crystal, space group, case, method, remark, result
Ba3BiN, Pm-3m, "(211) surface, from the bulk band edges", ML-HSE06, -, ionization energy 2.1 eV
Fr3CsPa2F14, P42/mmc, "F migration by the interstitial mechanism, charge: 2, path: the easiest", ML-HSE06 on a learned potential's paths, -, migration barrier 0.6 eV
K₂Al₂As₂O₇, P3̄m1, -, ML-r²SCAN, -, mean electron mass 1.1 m_e
amorphous As37Si18Ge4Te41, -, -, ML-r2SCAN+rVV10, a learned potential made the glass, formation energy 0.1 eV/atom
Ga₂AsP(001)/Er interface, -, -, ML-r²SCAN, -, interface energy -3.6 J/m²
amorphous Si77Ta12Al11 oxynitride with 25% N, -, -, ML-r²SCAN, a learned potential made the glass, estimated gap with tail states 2.7 eV
amorphous Ta50S35Y15 oxide, -, -, ML-r²SCAN, a learned potential made the glass, formation energy -2.8 eV/atom
tantalum digermanide (TaGe₂), Fddd, (311) facet, ML-r²SCAN, -, work function 4.4 eV
PtSn on AlGaN2(000-1), -, -, ML-r2SCAN with HSE06 band edges, this method failed a lab check, electron barrier 2.6 eV
VCoSi, Pnma, -, ML-r²SCAN, -, plasma frequency 0.9 eV
PtHfO4, Pnma, -, ML-r²SCAN, -, mean lattice thermal conductivity with one isotope of each element at 300 K by the Boltzmann equation in r2SCAN 20 W/(m K)
CdGe₂As₂, R3̄m, -, ML-HSE06, -, estimated band gap 0.0 eV
Sc₅V₂Ge₂W₆C₄, P4/nmm, -, ML-r²SCAN, -, estimated band gap 0.0 eV
Cs₂NaLuI₆, Fm3̄m, -, ML-r2SCAN+rVV10, -, hole mass 1.2 m_e
amorphous Ta8S67Te25, -, -, ML-r2SCAN+rVV10, a learned potential made the glass, formation energy -0.1 eV/atom
Cu₂SiS₃, Cmc2₁, "C substituting for S, at the chemical potential limit most favorable to the defect", ML-r2SCAN with HSE06 band edges, further charges may be stable, formation energy with Fermi level in mid gap 2.0 eV